Surrogate-model predictions

Crystal, Space group, System, Theory, Result
bixbyite In2O3, -, Ge on In's site next to S on O's site, ML-HSE06, pair binding energy (Ge_In(+1) + S_O(0) → Ge_In–S_O(+1)) 0.36 eV
4H-SiC, -, Cl_i interstitial beside a Ga_Si substitution, surrogate HSE06, neutral-state association energy 3.75 eV
wurtzite AlN, P63mc, "Zr on Al's site next to interstitial vanadium (V, which isn't a vacancy)", estimated HSE06, E_bind for EF at the CBM (isolated defects minus complex) 1.44 eV
rutile (TiO2), -, Nb_Ti-S_O pair, surrogate HSE06, "complex binding energy, Nb_Ti(+1) + S_O(+4) → Nb_Ti–S_O(+5) -0.14 eV"
zinc-blende GaAs, -, 1NN complex of one Co atom in an interstitial position with the V_Ga defect, ML-estimated HSE06, binding energy (positive if they attract) (Fermi level at the valence band's top) 0.69 eV
sinoite (Si2N2O), -, O on N's site next to Re on Si's site, ML-estimated HSE06, binding energy (positive if they attract) (O_N(+1) + Re_Si(+2) → O_N–Re_Si(+3)) -1.39 eV
wurtzite ZnO, -, In substituting for Zn next to a Cu_i interstitial, ML-HSE06, binding energy (attraction positive) for In_Zn(+1) + Cu_i(+1) → In_Zn–Cu_i(+2) -0.49 eV
β-Ga2O3, -, C-on-Ga substitution and Be at an interstitial site on neighbouring sites, surrogate HSE06, reaction energy gain for C_Ga(+1) + Be_i(0) → C_Ga–Be_i(+1) 2.23 eV
monoclinic ZrO2, P21/c, Sc on Zr's site next to a vacancy of Zr, ML-HSE06, energy released by the reaction Sc_Zr(-1) + v_Zr(-2) → Sc_Zr–v_Zr(-3) -0.06 eV
monoclinic HfO2, P21/c, Be_i interstitial beside substitutional Sn on the Hf sublattice, ML-HSE06, binding energy with pair and constituents neutral 1.25 eV
rutile SnO2, -, F_i interstitial beside P on the O site, ML-estimated HSE06, charge-neutral pair binding energy 2.11 eV
MgO, Fm-3m, C on Mg's site next to Ga on Mg's site, ML-HSE06, "energy lowering upon pairing, C_Mg(-2) + Ga_Mg(-1) → C_Mg–Ga_Mg(-3) 2.29 eV"
zinc-blende InP, -, 1NN complex of F on the P sublattice with a single In vacancy, estimated HSE06, binding energy with pair and constituents neutral 3.28 eV
"In0.5Ga0.5As, with In and Ga in alternate (001) planes (the real alloy is mostly random)", -, "nearest-neighbor pair of an extra, interstitial Ni atom and Ca substituting for Ga", ML-HSE06, charge-neutral pair binding energy 0.62 eV
A-type La2O3, -, substitutional Zr on the La site next to a single Ga atom replacing O, ML-predicted HSE06, binding energy (attraction positive) for Ga_O(-2) + Zr_La(+1) → Ga_O–Zr_La(-1) 1.37 eV
θ-Al2O3, -, interstitial N and Li at a site normally held by Al side by side, ML-estimated HSE06, binding energy for E_F pinned at the conduction band's bottom -1.06 eV
h-BN, -, Zr on B's site next to interstitial Cu, surrogate HSE06, stabilization energy of the pair in Zr_B(0) + Cu_i(0) → Zr_B–Cu_i(0) 2.45 eV
zinc-blende GaP, F-43m, complex of Zn replacing a Ga atom and Zr on the Ga site, ML-HSE06, E_B (neutral) 2.26 eV
bixbyite Y2O3, -, V_Y defect with the Te-on-O substitution as its nearest neighbour, ML-HSE06, E_B (neutral) 5.13 eV
HfZrO4, Pc, "Ga atom occupying a Hf site next to Sc substituting for Hf, an ordered alloy", ML-estimated HSE06, fixed-charge binding energy (q = -4) -0.3 eV
β-Si3N4, P63/m, complex of interstitial Li and the Hf-on-Si substitution at nearest-neighbour separation, ML-predicted HSE06, binding energy of the complex formed via Hf_Si(0) + Li_i(-1) → Hf_Si–Li_i(-1) 1.65 eV
wurtzite GaN, -, complex of substitutional Mn on the Ga sublattice and Mo replacing a Ga atom, estimated HSE06, binding energy (positive if they attract) (between neutral defects) 1.63 eV
cuprite Cu2O, -, La in place of one Cu atom beside an I atom occupying an O site, ML-HSE06, binding energy (positive if they attract) (I_O(-1) + La_Cu(+1) → I_O–La_Cu(0)) 1.01 eV
bulk 2H-MoS2, -, aluminum on the molybdenum site next to titanium substituting for molybdenum, ML-HSE06, pair binding energy (Al_Mo(-1) + Ti_Mo(0) → Al_Mo–Ti_Mo(-1)) 0.2 eV
α-quartz SiO2, -, interstitial K and an interstitial K atom side by side, estimated HSE06, association energy for K_i(-1) + K_i(+1) → K_i–K_i(0) 2.11 eV
"SiGe, ordered as zinc blende (the real alloy is random)", -, P atom occupying a Ge site paired with a Cr atom at an interstitial site, ML-HSE06, binding energy for P_Ge(+1) + Cr_i(0) + e⁻ → P_Ge–Cr_i(0) 0.4 eV